crystal	functional	remark	εs
amorphous Te-Ga-Sn (27 at.% Ga and 14 at.% Sn, balance Te)	ML-r2SCAN	a learned potential made the glass	23.3
amorphous indium silicon oxide (In0.65Si0.35O1.675)	ML-r2SCAN	a learned potential made the glass	11.4
amorphous Mo70Y30 oxynitride with 24% N	ML-r2SCAN	a learned potential made the glass	19.1
amorphous Ca-Si-O (cation ratio Ca:Si = 78:22)	ML-r2SCAN	a learned potential made the glass	11.9
amorphous Zn78W15Sb7 oxide	ML-r2SCAN	a learned potential made the glass	14.4
amorphous Ni72Al28 oxide	ML-r2SCAN	a learned potential made the glass	11.1
amorphous (ZnO)0.549(TiO2)0.198(In2O3)0.099(SnO2)0.154	ML-r2SCAN	a learned potential made the glass	16.8
amorphous Ge15S73Lu12	ML-r2SCAN	a learned potential made the glass	7.7
amorphous zinc tin indium gallium oxide (Zn0.32Sn0.27In0.28Ga0.13O1.475)	ML-r2SCAN	a learned potential made the glass	14.7
amorphous Ta54Y28Al18 oxide	ML-r2SCAN	a learned potential made the glass	17.0
amorphous Se-K-Si (36 at.% K and 23 at.% Si, balance Se)	ML-r2SCAN	a learned potential made the glass	9.4
amorphous Si-Se-Sb-P (33 at.% Se, 20 at.% Sb and 8 at.% P, balance Si)	ML-r2SCAN	a learned potential made the glass	13.4